Throughout this document, values are a machine-learned model's estimates of what the named functional would produce, not calculations or measurements. Some random noise has been added.

If surrogate HSE is used for the (As(O)–Ag(i)) defect complex in zinc oxide ZnO, the resulting complex binding energy (neutral pair from neutral constituents, positive means attraction) is 2.31 eV.
The interfacial work of separation (both surfaces relaxed, impurity retained by the one that binds it more strongly) for the Pt$_3$Sn (111)/V-terminated VB$_2$ (0001) stack with 6.0 atoms/nm² of B between the layers (remark: this method has passed no lab check, and failed one on pairs that react), according to surrogate r2SCAN+rVV10, is 4.8 J m-2.
The table lists the surrogate r2SCAN+rVV10 work of separation (relaxed, with the impurity staying on whichever surface gives the lower energy) for CaF$_2$ (111) coated with Nb (110), with an amount of O equivalent to 1 ML at the boundary (remark: this method failed a lab check: a work of adhesion's change between two substrates) as 0.3 J m-2.
Surrogate r²SCAN puts the interfacial work of separation (both surfaces relaxed, impurity retained by the one that binds it more strongly) for TiN (110) covered first with 7.9 Cl atoms per square nanometre and then with Cr (110) (remark: not checked against measurements) at about 0.8 J m-2.
Surrogate HSE predicts the binding energy (positive if they attract) (between neutral defects) for Co on Si's site next to interstitial Ru in zinc-blende SiGe (F-43m, an ordered alloy) to be about 2.0 eV.
The E_bind (> 0 is attractive) for neutral defects that surrogate HSE assigns to Cd on the Cu site neighboring a Cu monovacancy in cuprous oxide (Pn-3m) is about 2.44 eV.
At the surrogate r²SCAN level, the separation energy per unit area (after relaxation, impurity kept on the side that minimizes the energy) for the Na (110)/Ru-terminated RuSi (111) junction incorporating N at a coverage of 1.00 ML (remark: not checked against measurements) is 1.9 J m-2.
The surrogate HSE result for the complex binding energy (sum of the two neutral formation energies minus that of the neutral pair) of a single Zn atom replacing W and the vanadium adatom in adjacent positions in the 1L-WSe$_2$ lattice is 3.28 eV.
In surrogate r²SCAN, the best-site segregation energy associated with the amorphous HfO$_2$/Si (001) interface with the H interstitial (remark: an idealized interface; a learned potential made the glass) is about -1.4 eV.
The entry for a defect pair of a N interstitial defect and an Au interstitial defect in α-germanium records the surrogate HSE binding energy (positive if they attract) (between neutral defects) as 1.95 eV.
The surrogate r2SCAN+rVV10 prediction for the separation energy per unit area (after relaxation, impurity kept on the side that minimizes the energy) of a layer of Sn (100) on a substrate of Mo$_5$Si$_3$ (101) with Ti at an areal density of 4.8 nm^-2 sandwiched between them (remark: this method has passed no lab check, and failed one on pairs that react) is 2.5 J m-2.
The surrogate r²SCAN prediction for the interface segregation energy of Nb$_3$Ga$_2$ on SiGe (110) with a substitutional Sb atom at the interface (remark: an idealized interface) is -1.4 eV.
We consider Pd (001) on Sr-terminated SrSnO$_3$ (010) with F impurities at 4.6e14 cm⁻² trapped beneath the film (remark: this method failed a lab check: a work of adhesion's change between two substrates), for which the surrogate r2SCAN+rVV10 work of adhesion (energy per area to part the interface into relaxed surfaces, leaving the impurity where the energy is lower) is 1.2 J m-2.
The value we adopt for the surrogate r²SCAN minimum segregation energy (interface minus semiconductor interior, at the most favourable site) of an extra Mn atom between lattice sites where amorphous Y$_{0.8}$Al$_{0.2}$O$_{1.5}$ meets Si (001) (remark: an idealized interface; a learned potential made the glass) is 0.0 eV.
The surrogate HSE prediction for the E_b (isolated defects minus complex) for neutral pair from neutral constituents of a pair made of Ga replacing Cu and P replacing O (Ga(Cu)–P(O)) in cuprite Cu2O is 1.5 eV.
In the surrogate r²SCAN description of Ag (001) bonded to Al-terminated Ti$_2$AlC (0001) with an amount of P equivalent to 2/3 ML in between (remark: not checked against measurements), the interfacial work of separation is 1.05 J m-2.
Question: For substitutional Sn on the Si site sitting between the Tm film and the SiGe (001) surface (remark: an idealized interface), what is the minimum segregation energy (interface minus semiconductor interior, at the most favourable site) in surrogate r²SCAN? Answer: about 0.0 eV.
The surrogate HSE prediction for the binding energy (neutral defects, energy cost of separating the pair) of the complex formed by a Pt interstitial defect and a substitutional Be impurity at the Ge site (Pt_{i}–Be_{Ge}) in zincblende Si0.5Ge0.5 (F-43m, chemically ordered alloy) is 1.7 eV.
